Estimated by a model fitted to DFT

crystal & functional & remark & W$_{sep}$ [J/m²] \\
\hline
R-3m RbTbSe2(0001) on P63/mmc MoSe2(0001) & ML-r2SCAN+rVV10 & - & 0.26 \\
NbAs(101) (I4$_{1}$md)/Nb$_{6}$C$_{5}$(110) (C2/m) interface & ML-r2SCAN+rVV10 & - & 3.07 \\
Ta$_{4}$N$_{5}$(100) (I4/m)/TiSb$_{2}$(101) (I4/mcm) interface & ML-r2SCAN+rVV10 & - & 1.98 \\
Pm-3m MgPd(110) on Pm-3m Fe4N(100) & ML-r2SCAN+rVV10 & - & 2.82 \\
W(110) on Si-ended V3Si(111) (A15 structure) & ML-r2SCAN+rVV10 & this method has passed no lab check, and failed one on pairs that react & 4.68 \\
Cu(111) (Fm-3m)/YInO$_{3}$(10-10) (P6$_{3}$cm) interface & ML-r2SCAN+rVV10 & this method failed a lab check: work of separation & 1.27 \\
Pa(110) (I4/mmm)/ThS$_{2}$(100) (Pnma) interface & ML-r2SCAN+rVV10 & this method failed a lab check: work of separation & 2.28 \\
V$_{2}$AlC(0001) (P6$_{3}$/mmc)/HoTl(100) (Pm-3m) interface & ML-r2SCAN+rVV10 & - & 3.45 \\
Ni(110) (Fm-3m)/ThNi$_{2}$(0001) (P6/mmm) interface & ML-r2SCAN+rVV10 & - & 4.94 \\
Sn(100) on B-ended W2B(001) (CuAl2 structure) & ML-r2SCAN+rVV10 & this method has passed no lab check, and failed one on pairs that react & 1.73 \\
P63/mmc PtSb(10-11) on P63/mmc LiO(10-10) & ML-r2SCAN+rVV10 & this method failed a lab check: work of separation & 0.63 \\
P4/mmm CoPt(001) on Cmcm ZrSi(010) & ML-r2SCAN+rVV10 & - & 5.52 \\